Estimates from a network trained on simulations for materials that may not exist (not calculations).

With ML-r2SCAN+rVV10, we obtain for CsTaH2Cl8 (space group P-1) an electron effective mass of 5.1 m_e.
Calculations on In<sub>3</sub>Lu<sub>2</sub>P<sub>5</sub> (space group Cmc2<sub>1</sub>) with ML-r2SCAN+rVV10 yield an electron effective mass of 0.45 m_e.
Calculations on CaGa<sub>2</sub>F<sub>6</sub> (space group Fm-3m) with ML-DFT (r2SCAN) yield an electron effective mass of 0.67 m_e.
With ML-DFT (r2SCAN), we obtain for ScYO<sub>4</sub> (space group P2/c) an electron effective mass of 1.95 m_e.
With ML-r2SCAN+rVV10, we obtain for MgCsSb (space group P4/nmm) an electron effective mass of 0.33 m_e.
With ML-r2SCAN+rVV10, we obtain for GaK<sub>3</sub>Br<sub>3</sub>Cl<sub>3</sub> (space group P-1) an electron effective mass of 0.70 m_e.
Calculations on HfPbLi<sub>2</sub>F<sub>8</sub> (space group I-4) with ML-DFT (r2SCAN) yield an electron effective mass of 5.3 m_e.
Calculations on C<sub>10</sub>H<sub>11</sub>ClP<sub>2</sub>OS (space group P-1) with ML-r2SCAN+rVV10 yield an electron effective mass of 4.8 m_e.
With ML-r2SCAN+rVV10, we obtain for CsAgCdTe2 (space group I-4m2) an electron effective mass of 0.178 m_e.
With ML-r2SCAN+rVV10, we obtain for K<sub>2</sub>SiSeS<sub>2</sub> (space group C2/m) an electron effective mass of 0.96 m_e.
Calculations on Sr4MnTi3O12 (space group Im-3m) with ML-r2SCAN+U+rVV10 yield an electron effective mass of 0.80 m_e.
With ML-r2SCAN+U+rVV10, we obtain for MoCr<sub>2</sub>S<sub>8</sub> (space group Cmm2) an electron effective mass of 2.14 m_e.